None of the values below was calculated or measured; each is a machine-learned estimate of what the named method would yield. Some random noise has been added.

The ML-predicted DFT-HSE06 E_b (neutral pair from neutral constituents, isolated defects minus complex) for substitutional lithium neighboring substitutional vanadium in silicon-I is 2.7 eV.
Here the binding energy of the added interstitial for one Ru atom in an interstitial position added to the vacancy-dopant cluster ZnV in Ge (remark: all defects neutral) is given by ML-predicted DFT-HSE06 as about 3.7 eV.
Entry for a Sr-on-Ge substitution paired with interstitial Fe in zinc blende Si0.5Ge0.5 (an ordered alloy): ML-predicted DFT-HSE06 binding energy Eb for neutral pair from neutral constituents (positive if bound) = 2.37 eV.
Using ML-predicted DFT-HSE06, we find that the association energy for neutral defects (energy released on pairing) for a P substitutional complexed with a vanadium interstitial defect in diamond-cubic germanium (Fd-3m, No. 227) is about 1.1 eV.
According to ML-predicted DFT-HSE06, the E_bind (positive if bound) for neutral pair from neutral constituents for Ni_Si-Pt_i in diamond cubic silicon equals 1.8 eV.
What does ML-predicted DFT-HSE06 give for the E<sub>b</sub> for neutral pair from neutral constituents (energy cost of separating the pair) of a Ti substitutional paired with Ta at an interstitial site (Ti<sub>Si</sub>–Ta<sub>i</sub>) in diamond cubic silicon? 1.8 eV.
The ML-predicted DFT-HSE06 value of the binding energy (neutral pair from neutral constituents, energy cost of separating the pair) for a pair made of an interstitial Ni atom and a substitutional Ba atom in Ge is 2.08 eV.
In ML-predicted DFT-HSE06, the incremental interstitial binding energy associated with an extra Ti atom between lattice sites added to the vacancy-dopant cluster Te3V in Ge (remark: all defects neutral) is 1.9 eV.
At the ML-predicted DFT-HSE06 level, the Eb for neutral defects (positive if bound) for B on Ge's site next to Zr on Ge's site in zinc-blende SiGe (F-43m, an ordered alloy) is 0.5 eV.
If you need the Eb (neutral defects, positive if bound) for a defect pair of a C dopant on a Si site and F in an interstitial position in zinc-blende Si0.5Ge0.5 (ordered alloy), ML-predicted DFT-HSE06 gives 0.0 eV.
Estimated E_bind (positive means attraction) for neutral defects for N in an interstitial position neighboring Co in an interstitial position in Ge (ML-predicted DFT-HSE06): 1.96 eV.
The interstitial binding energy (relative to the existing neutral cluster and a distant neutral interstitial, positive if bound) that ML-predicted DFT-HSE06 assigns to one S atom in an interstitial position held at the vacancy-dopant cluster P4V in diamond-cubic Ge (Fd-3m) is 1.23 eV.
The ML-predicted DFT-HSE06 functional places the attachment energy (one extra neutral interstitial joining a neutral cluster, positive if bound) for one Na atom in an interstitial position bound to the vacancy-centred Te3V cluster in Ge at 0.87 eV.
Q: What is the ML-predicted DFT-HSE06 neutral-interstitial binding energy for an interstitial Ti atom held at a vacant site bordered by two Be in substitutional positions in silicon? A: 2.6 eV.
The interstitial trapping energy obtained with ML-predicted DFT-HSE06 for an interstitial Mn atom added to a vacant site bordered by one Sn in substitutional positions in diamond-cubic germanium (remark: all defects neutral) is 3.0 eV.
